ML estimates for known or invented materials

AlO₈Sr₄V in Cmmm by ML-r2SCAN => vibrational Helmholtz free energy at 600 K -60 meV per atom
Ba6DyO8 in Fm-3m by ML-r2SCAN => vibrational Helmholtz free energy at 600 K -156 meV per atom
BiMnNbO₅ in P1̄ by ML-r²SCAN+U => vibrational Helmholtz free energy at 600 K -78 meV per atom
BaN₂Si in Cmce by ML-r2SCAN => vibrational Helmholtz free energy at 600 K -35 meV per atom
As₂HoO₈W in Ccc2 by ML-r²SCAN+U => vibrational Helmholtz free energy at 600 K -51 meV per atom
Mn₄OSb₃Se₁₆ in Cm by ML-r²SCAN+rVV10 => vibrational Helmholtz free energy at 600 K -180 meV per atom
C₁₀H₁₄O₃S₂ in P2₁ by ML-r²SCAN+rVV10 => vibrational Helmholtz free energy at 600 K 140 meV per atom
trirutile NiO₆Sb₂ by ML-r²SCAN+U => vibrational Helmholtz free energy at 600 K -22 meV per atom
Bi₂FePdZr₂ in I4̄2d by ML-r2SCAN => vibrational Helmholtz free energy at 600 K -173 meV per atom
F₃₃Mn₈Ti₂Tl₉ in C2 by ML-r²SCAN+U => vibrational Helmholtz free energy at 600 K -153 meV per atom
IrMgO₆Sr₃ in R3̄c by ML-r2SCAN => vibrational Helmholtz free energy at 600 K -75 meV per atom
AuCl₄K in C2/c by ML-r²SCAN+rVV10 => vibrational Helmholtz free energy at 600 K -191 meV per atom
NaBiW2O8 in C2/c by ML-r2SCAN => vibrational Helmholtz free energy at 600 K -65 meV per atom
BeRb₂Se₄Si in P1̄ by ML-r²SCAN+rVV10 => vibrational Helmholtz free energy at 600 K -179 meV per atom
Br₂₆Mg₁₀P₆ in R3m by ML-r2SCAN => vibrational Helmholtz free energy at 600 K -185 meV per atom
AlB₄CsH₁₆ in C2/m by ML-r2SCAN => vibrational Helmholtz free energy at 600 K 129 meV per atom
BaCaFe₂O₅ in P4/mmm by ML-r²SCAN+U => vibrational Helmholtz free energy at 600 K -68 meV per atom
ordered GeSe₀.₂₅S₀.₇₅ in P1̄ by ML-r²SCAN+rVV10 => vibrational Helmholtz free energy at 600 K -163 meV per atom
Au₂₁B₆Hf₂ in Fm3̄m by ML-r2SCAN => vibrational Helmholtz free energy at 600 K -209 meV per atom
SbS2 in C2/m by ML-r²SCAN+rVV10 => vibrational Helmholtz free energy at 600 K -159 meV per atom
B₆Nb₂Pt₂₁Sc₆Si in Pmmm by ML-r2SCAN => vibrational Helmholtz free energy at 600 K -150 meV per atom
AlBaInTe₄ in P4/nbm by ML-r²SCAN+rVV10 => vibrational Helmholtz free energy at 600 K -225 meV per atom
Ir₃O₁₁Y₃ in Pn3̄ by ML-r2SCAN => vibrational Helmholtz free energy at 600 K -45 meV per atom
Al₃Cs₃Cu₂Po₄S₉Se₃ in I4̄ by ML-r2SCAN => vibrational Helmholtz free energy at 600 K -188 meV per atom